Estimated by a model fitted to DFT

Calculations on the (Nb$_{\mathrm{In}}$ + v$_{\mathrm{Ga}}$) complex in IGZO (InGaZnO$_{4}$) [P2/m, #10] (chemically ordered alloy) with ML-estimated HSE06 hybrid DFT yield a pair binding energy for neutral defects (positive if bound) of 4.38 eV.

With estimated HSE06 hybrid DFT, we obtain for the (Al$_{\mathrm{Hf}}$ + Si$_{\mathrm{O}}$) complex in monoclinic hafnium oxide a pair binding energy for (Al$_{\mathrm{Hf}}$-Si$_{\mathrm{O}}$)$^{•••}$ from Al$_{\mathrm{Hf}}$′ + Si$_{\mathrm{O}}^{••••}$ (positive if bound) of 3.46 eV.